Estimated by a model fitted to DFT

NdHg (111) with an ErMg (111) overlayer by estimated r2SCAN+rVV10 → work of separation per unit area 2.5 J m-2
molybdenum digermanide (101) with a titanium ditelluride (0001) overlayer by estimated r2SCAN+rVV10 → work of separation per unit area 0.95 J m-2
scandium dodecaboride (110) with a ditantalum nitride (10-10) overlayer by estimated r2SCAN+rVV10 → work of separation per unit area 4.52 J m-2
Mo<sub>3</sub>Ga (110) with a lanthanum tristannide (100) overlayer by estimated r2SCAN+rVV10 → work of separation per unit area 3.53 J m-2
Ti<sub>3</sub>AlC (100) with a FeCo (110) overlayer by estimated r2SCAN+rVV10 → work of separation per unit area 4.34 J m-2
Fd-3m LaNi2(110) on Pm-3m TiRu(110) by estimated r2SCAN+rVV10 → work of separation per unit area 3.72 J m-2
Au(001) on SiO2(100) (rutile structure) by estimated r2SCAN+rVV10 (remark: this method failed a lab check: a work of adhesion's change between two substrates) → interface separation energy 0.4 J m-2
silver (100) with a scandium monogermanide (001) overlayer by estimated r2SCAN+rVV10 → work of separation per unit area 1.72 J m-2
I41/amd WB(001) on P43212 Y2Ge2O7(001) by estimated r2SCAN+rVV10 (remark: this method failed a lab check: work of separation) → work of separation per unit area 1.29 J m-2
ScPt<sub>3</sub> (100) with a Zr<sub>3</sub>O (10-11) overlayer by estimated r2SCAN+rVV10 → work of separation per unit area 4.75 J m-2
sodium sulfide (110) with a sodium chloride (100) overlayer by estimated r2SCAN+rVV10 → work of separation per unit area 0.3 J m-2
SrN<sub>2</sub>O<sub>6</sub> (100) with a scandium monogermanide (010) overlayer by estimated r2SCAN+rVV10 (remark: this method failed a lab check: work of separation) → work of separation per unit area 2.76 J m-2